Machine-learning estimates, not calculations

ML-r2SCAN+rVV10 run on Pm-3m Pd3Sn(111) on P4mm PbTiO3(100) (remark: this method failed a lab check: work of separation) finished: work of separation (WoS) = 1.01 J/m^2
ML-r2SCAN+rVV10 run on AgYTe2 (001) on Gd2Ti2O7 (100) finished: work of separation (WoS) = 1.03 J/m^2